Estimates, from a fitted model

Columns: ML-estimated fundamental gap [electron volts]; ML-estimated formation energy [eV per atom]
Si₀.₉₈Sn₀.₀₂O₂ = 7.97, -3.11
Sm₂CaFe₂O₇ (samarium calcium iron oxide) = 2.07, -2.92
Cs₂AgBiBr₅.₆₉I₀.₃₁ = 2.19, -1.24
Cs₃Bi₁.₃₈Sb₀.₆₂Br₉ = 2.43, -1.33
Rb2PtBr6 = 1.81, -1.19
CsCu₂BS₃Cl₂ = 3.33, -0.90
Li₂Y₂In₂SiS₉ = 3.01, -1.46
Mg₀.₅Zn₀.₅P₂ (magnesium zinc phosphide) = 1.98, -0.44